Estimated by a model fitted to DFT

Within ML-estimated r2SCAN+rVV10, the Pt3Sn(111)/Y-terminated aluminium diboride-structured YB2(11−21) interface (remark: this method has passed no lab check, and failed one on pairs that react) is found to have a work of separation of 3.13 J/m².

the rock-salt ThP(100)/bcc V(100) interface was studied in ML-estimated r2SCAN+rVV10, where its work of separation equals 3.35 J/m².

the hexagonal MnAs(10-10)/B2 TiRe(110) interface was studied in ML-estimated r2SCAN+rVV10, where its work of separation equals 3.01 J/m².

Within ML-estimated r2SCAN+rVV10, the trigonal SiTe2(01-11)/hexagonal CuS(0001) interface is found to have a work of separation of 0.87 J/m².

Within ML-estimated r2SCAN+rVV10, the hexagonal Be(10-10)/tetragonal Ba2ZrO4(001) interface (remark: this method failed a lab check: work of separation) is found to have a work of separation of 1.08 J/m².

Within ML-estimated r2SCAN+rVV10, the hexagonal Zr5Al3C(10-10)/cubic ScPt3(110) interface is found to have a work of separation of 4.84 J/m².

Within ML-estimated r2SCAN+rVV10, the orthorhombic CoGe2(110)/cubic YPt3(100) interface is found to have a work of separation of 3.94 J/m².

Within ML-estimated r2SCAN+rVV10, the hexagonal WN(10-12)/perovskite Ti3AlN(110) interface is found to have a work of separation of 5.31 J/m².

Within ML-estimated r2SCAN+rVV10, the cubic MgAg(111)/cubic SrTiO3(100) interface (remark: this method failed a lab check: work of separation) is found to have a work of separation of 1.73 J/m².

Pm-3m HoRh(110) on P6/mmm NbB2(11-20) was studied in ML-estimated r2SCAN+rVV10, where its work of separation equals 3.47 J/m².

Within ML-estimated r2SCAN+rVV10, the trigonal Ta2C(01-11)/TiSi2(010) (Fddd) interface is found to have a work of separation of 3.28 J/m².

Within ML-estimated r2SCAN+rVV10, Pm-3m MgPd(110) on Im-3m Ra(110) is found to have a work of separation of 1.43 J/m².

the orthorhombic Ca2SnO4(010)/trigonal Sm2O2S(0001) interface was studied in ML-estimated r2SCAN+rVV10, where its work of separation equals 1.8 J/m².

the cubic BN(111)A/trigonal CaCd2As2(0001) interface was studied in ML-estimated r2SCAN+rVV10, where its work of separation equals 1.12 J/m².

Within ML-estimated r2SCAN+rVV10, Fm-3m YH2(110) on Im-3m K(110) is found to have a work of separation of 0.58 J/m².

the cubic TmAu(100)/orthorhombic Y3Ge5(011) interface was studied in ML-estimated r2SCAN+rVV10, where its work of separation equals 2.54 J/m².

Within ML-estimated r2SCAN+rVV10, the orthorhombic YGe3(010)/monoclinic Sr2Ru3O10(10-1) interface is found to have a work of separation of 4.47 J/m².

the cubic MgAg(111)/cubic CaS(100) interface was studied in ML-estimated r2SCAN+rVV10 (remark: this method failed a lab check: work of separation), where its work of separation equals 0.84 J/m².

the orthorhombic Sr2Sn(001)/orthorhombic Sr2Si(001) interface was studied in ML-estimated r2SCAN+rVV10, where its work of separation equals 1.35 J/m².

Within ML-estimated r2SCAN+rVV10, the 413 MAX phase AlTi4N3(0001)/monoclinic Ga2O3(100) interface (remark: this method failed a lab check: work of separation) is found to have a work of separation of 2.58 J/m².

Within ML-estimated r2SCAN+rVV10, Im-3m Nb(110) on P-43m Cu3VS4(110) (remark: this method failed a lab check: work of separation) is found to have a work of separation of 2.57 J/m².

Within ML-estimated r2SCAN+rVV10, the trigonal Ge2As2Te5(0001)/cubic GeTe(100) interface is found to have a work of separation of 0.32 J/m².

the orthorhombic NiGe(011)/cubic CoAl(111) interface was studied in ML-estimated r2SCAN+rVV10, where its work of separation equals 3.62 J/m².

the hexagonal Hf2S(0001)/monoclinic SrNb2O6(101) interface was studied in ML-estimated r2SCAN+rVV10 (remark: this method failed a lab check: work of separation), where its work of separation equals 2.81 J/m².

P-31m Li2ZrF6(10-10) on P42/mnm GeO2(100) was studied in ML-estimated r2SCAN+rVV10, where its work of separation equals 0.37 J/m².

the hexagonal Ni3N(0001)/hexagonal BeO(0001)B interface was studied in ML-estimated r2SCAN+rVV10 (remark: this method failed a lab check: work of separation), where its work of separation equals 1.69 J/m².

Pd(001) on NaF(110) (rock salt structure) was studied in ML-estimated r2SCAN+rVV10 (remark: this method failed a lab check: a work of adhesion's change between two substrates), where its work of separation equals 0.7 J/m².

the L21 Co2FeSi(111)/trigonal Sc2C(0001) interface was studied in ML-estimated r2SCAN+rVV10, where its work of separation equals 3.8 J/m².

the cubic BaNbO3(111)/rhombohedral B(10-11) interface was studied in ML-estimated r2SCAN+rVV10 (remark: this method failed a lab check: work of separation), where its work of separation equals 3.37 J/m².

Within ML-estimated r2SCAN+rVV10, the C49 ZrSi2(021)/orthorhombic P(010) interface (remark: this method failed a lab check: work of separation) is found to have a work of separation of 0.67 J/m².

Within ML-estimated r2SCAN+rVV10, the Cu(001)/rock salt-structured ZrC(001) interface (remark: this method has passed no lab check, and failed one on pairs that react) is found to have a work of separation of 2.45 J/m².

the trigonal BaMg2Sb2(0001)/rhombohedral UO2F2(0001) interface was studied in ML-estimated r2SCAN+rVV10, where its work of separation equals 0.65 J/m².